{"formula": "(110)-oriented W3Mo4 surface", "sg": "P-4m2", "xc": "ML-r²SCAN", "surface formation energy [J/m2]": 3.31}
{"formula": "(010)-oriented CoIr3Si2 surface", "sg": "Pmc21", "xc": "ML-r²SCAN", "work function Φ [eV]": 5.01}
{"formula": "C19H14NOPS", "sg": "P-1", "xc": "ML-r²SCAN+rVV10", "E_f [eV atom⁻¹]": -0.02}
{"formula": "Os/6H-SiC(000-1) stack", "xc": "ML-r²SCAN with HSE06 band edges", "remark": "this method failed a lab check", "electron Schottky barrier [eV]": 0.93}
{"formula": "amorphous Sn6Ge4Se62Te28", "xc": "ML-r²SCAN+rVV10", "remark": "a learned potential made the glass", "Young's modulus [GPa]": 15.9}
{"formula": "P3121 Te(10-10) on Fd-3m ZnRh2O4(100)", "xc": "ML-r²SCAN+rVV10", "remark": "this method failed a lab check", "work of separation [J/m2]": 1.50}
{"formula": "CaBi2S4", "sg": "R-3m", "case": "(0001) surface", "xc": "ML-r²SCAN+rVV10", "ionization potential (IP) [eV]": 6.65}
{"formula": "ordered Ba0.5Sr0.5IrO4", "sg": "Pm", "xc": "ML-r²SCAN", "remark": "without LO-TO splitting", "highest optical phonon frequency at Γ [cm⁻¹]": 779}
{"formula": "Cs5AgSb2", "sg": "C2", "xc": "ML-r²SCAN+rVV10", "E_f [eV atom⁻¹]": -0.51}
{"formula": "La8As4PSe3", "sg": "R-3", "xc": "ML-r²SCAN+rVV10", "compression modulus [GPa]": 73}
{"formula": "crystalline VWC2 gate on ZrO2, interfacial oxygen 7 nm⁻²", "xc": "ML-r²SCAN", "remark": "a learned potential made the glass", "unrelaxed work of adhesion [J/m2]": 2.89}
{"formula": "Mg2BaO3", "sg": "P-3m1", "case": "neutral O vacancy, oxygen-rich environment", "xc": "ML-r²SCAN", "formation enthalpy [eV]": 5.93}